Compound	Space group	Functional	Remark	Result
BaZrO₃/La₀.₅Y₀.₅ScO₃, coherently strained to (001)-oriented PrScO₃	-	an ML model of a dielectric-dependent hybrid+SOC	this method failed a lab check	conduction band lineup (second layer measured from the first layer) 1.42 eV
radium tungsten oxide (RaW₃O₁₀)	P6̄2m, No. 189	ML-r2SCAN meta-GGA	without LO-TO splitting	highest phonon wavenumber at q = 0 (without LO–TO splitting) 998 cm^-1